Estimated by a model fitted to DFT

Compound & Functional & Remark & Interfacial work of separation [J m⁻²] \\
\hline
orthorhombic Cu2SnTe3(101) on top of cubic Rb2PbCl6(111) & ML-r²SCAN+rVV10 & this method failed a lab check: work of separation & 0.99 \\
tetragonal MoO2(001) on top of monoclinic Ga4GeO8(001) & ML-r²SCAN+rVV10 & this method failed a lab check: work of separation & 1.09 \\
Pnma ZrPtGe(001) on P42/mnm MgTa2O6(100) & ML-r²SCAN+rVV10 & this method failed a lab check: work of separation & 1.2 \\
Pm-3n Nb3Ge(111) on P63/mmc NbSe2(0001) & ML-r²SCAN+rVV10 & - & 2.48 \\
film of Al(001) on MoC(10−11) & ML-r²SCAN+rVV10 & this method has passed no lab check, and failed one on pairs that react & 3.36 \\
orthorhombic CsPbBr3(010) on top of tetragonal LaCuOSe(100) & ML-r²SCAN+rVV10 & - & 0.67 \\
tetragonal Sr2Nb5O9(001) on top of tetragonal Fe2B(101) & ML-r²SCAN+rVV10 & - & 2.13 \\
monoclinic CuAl(10-1) on top of CuAu-type NbIr(110) & ML-r²SCAN+rVV10 & - & 4.22 \\
SiO2(101) (I-42d) on top of orthorhombic CaBr2(110) & ML-r²SCAN+rVV10 & - & 1.51 \\
P213 CoSi(111) on Pm-3n Nb3Sn(110) & ML-r²SCAN+rVV10 & - & 4.49 \\
I4/mcm V5Si3(110) on R3m BaTiO3(11-20) & ML-r²SCAN+rVV10 & this method failed a lab check: work of separation & 2.27 \\
film of Zr(0001) on OsO2(101) & ML-r²SCAN+rVV10 & this method has passed no lab check, and failed one on pairs that react & 5.55 \\
tetragonal CuGaSe2(110) on top of tetragonal AlGaAs2(100) [zincblende (110)] & ML-r²SCAN+rVV10 & - & 1.55 \\
Al3Sc(111) on ReB2(11−20) (rhenium diboride structure) & ML-r²SCAN+rVV10 & this method has passed no lab check, and failed one on pairs that react & 3.89 \\
P63/mmc Co(10-11) on I-42d CuAlTe2(103) & ML-r²SCAN+rVV10 & this method failed a lab check: work of separation & 2.1 \\
I4/mmm K2MgH4(001) on Fm-3m BaS(100) & ML-r²SCAN+rVV10 & - & 0.27 \\
Cmcm NbB(001) on F-43m BeSe(110) & ML-r²SCAN+rVV10 & this method failed a lab check: work of separation & 1.34 \\
Fd-3m HfW2(111) on Fm-3m Pt(111) & ML-r²SCAN+rVV10 & - & 6.26 \\
cubic Fe4N(111) on top of hexagonal BaNiO3(10-10) & ML-r²SCAN+rVV10 & this method failed a lab check: work of separation & 1.55 \\
hexagonal ZnO(10-10) on top of orthorhombic Cs2Se3(110) & ML-r²SCAN+rVV10 & - & 0.57 \\
Fm-3m ScS(100) on Pnnm OsP2(101) & ML-r²SCAN+rVV10 & this method failed a lab check: work of separation & 2.16 \\
Pbam Ru5Si3(010) on P21212 Pd7Se4(110) & ML-r²SCAN+rVV10 & - & 3.3 \\
cubic LaPb3(100) on top of orthorhombic PtSi(100) & ML-r²SCAN+rVV10 & - & 2.32 \\
B2 ThTe(110) on top of tetragonal WSi2(110) & ML-r²SCAN+rVV10 & - & 2.5 \\